Rough figures, taken from calculations and perturbed at random

Q: What does approximate HSE06 give for B migration by the interstitial mechanism in ZrSiO4 in I41/amd (zircon-type, charge -1)?
A: The barrier to long-range migration in three dimensions is 1.28 eV.

Q: What does approximate r2SCAN give for interstitial As (As_i) diffusion in corundum alumina in #167 (q = +5) (remark: r2SCAN's barrier changed by +0.56 eV from the smaller supercell to the larger, so it may not be converged in the cell's size)?
A: The barrier to long-range migration in three dimensions is 4.41 eV.